# Approximate values from a learned model for known or invented materials (not calculations)

crystal  symmetry  case  functional  remark  result
Mo(110) contact to Cu2GeSe3(010)  -  -  ML-r2SCAN+rVV10 with HSE06 band edges  this method failed a lab check  E_c − E_F at the interface -0.16 eV
Mg  I4/mmm, No. 139  isolated Se solute atom  ML-DFT-r2SCAN  -  impurity solution energy relative to its pure element -0.95 eV
U2Li2Na3F14  P-31m, No. 162  -  ML-r2SCAN+U  -  effective mass of electrons 33 m_0
BaGe4O9  Pnc2, No. 30  -  ML-DFT-HSE06  -  estimated energy band gap 5.10 eV